About these data: all values are estimated by a machine-learned model of the named method and are neither calculated nor measured. Some random noise has been added.

Density functional theory with ML-estimated DFT (r2SCAN) puts the best-site segregation energy for the S_Si substitutional defect at the junction of Mg (hcp) and Si (111) (remark: an idealized interface) at -1.43 eV.
Modelling the Fe-vacancy pair (Fe_Si–V_Si) in zinc-blende GeSi (F-43m, cubic, long-range-ordered alloy) with ML-estimated hybrid DFT (HSE06), one finds that the pair binding energy (isolated defects minus complex) for neutral defects is 0.55 eV.
The ML-estimated DFT (r2SCAN) result for the segregation energy per dopant atom of an extra Ta atom between lattice sites at the interface of Ta on Ge (110) (remark: an idealized interface) is -5.0 eV.
When a layer of V (110) on a substrate of paratellurite-type TeO₂ (101) with 8.1 Ti atoms per square nanometre sandwiched between them (remark: this method failed a lab check: a work of adhesion's change between two substrates) is treated with ML-estimated r2SCAN+rVV10, the relaxed work of separation (cost per unit area of detaching the film, with the impurity on the more favourable face) is about 0.7 J m-2.
The value we adopt for the ML-estimated r2SCAN+rVV10 work of separation (relaxed, with the impurity staying on whichever surface gives the lower energy) of the Cu (111)/shcherbinaite-type V₂O₅ (001) interface after the addition of Al at a coverage of 0.57 ML (remark: this method failed a lab check: a work of adhesion's change between two substrates) is 2.3 J m-2.
According to ML-estimated hybrid DFT (HSE06), the binding energy (positive if they attract) (between neutral defects) for a defect pair of a substitutional Li atom and a substitutional Sr atom in Ge equals 2.8 eV.
Note that the ML-estimated hybrid DFT (HSE06) complex binding energy (energy released on pairing) for neutral defects for Co on the Ge site paired with vanadium on the Ge site in rutile GeO2 (P42/mnm) is 2.91 eV.
In this work, the minimum segregation energy (interface minus semiconductor interior, at the most favourable site) for one S atom in place of a host Si atom placed at the a-Ti₀.₈Si₀.₂O₂-on-SiGe (001) interface (remark: an idealized interface; a learned potential made the glass) at the ML-estimated DFT (r2SCAN) level is about -1.0 eV.
The relaxed adhesion energy (work per area to split the interface, minimized over which surface keeps the impurity) for Ni (001) on lithium niobate-type LiTaO₃ (112̄0) with an amount of S equivalent to 1/2 ML where the two meet (remark: this method failed a lab check: a work of adhesion's change between two substrates), according to ML-estimated r2SCAN+rVV10, is about 0.4 J m-2.
The ML-estimated hybrid DFT (HSE06) number for the binding energy (positive if they attract) (between neutral defects) of a scandium–boron defect pair (Scᵢ–Bᵢ) in rhombohedral LaAlO₃ is 1.3 eV.
Estimated binding energy (neutral pair from neutral constituents, positive = bound) for the Ta–Ti complex (Ta_i–Ti_i) in 2H-WSe2 (ML-estimated hybrid DFT (HSE06)): about 3.9 eV.
The value we adopt for the ML-estimated DFT (r2SCAN) segregation energy of the Sb (arsenic type)/Si (111) heterointerface hosting one Cu atom in an interstitial position (remark: an idealized interface) is -1.3 eV.
Here the complex binding energy for neutral defects (energy released on pairing) for the Si–Sr complex (Si_{O}–Sr_{Sn}) in rutile tin dioxide (P42/mnm, #136) is given by ML-estimated hybrid DFT (HSE06) as 3.12 eV.
For the interface segregation energy (lowest-energy interface site minus semiconductor bulk site) of the Co_i defect at the interface of Si (001) with an overlayer of TiCu (relaxed from COD 1524654) (remark: an idealized interface), ML-estimated DFT (r2SCAN) yields about -2.91 eV.
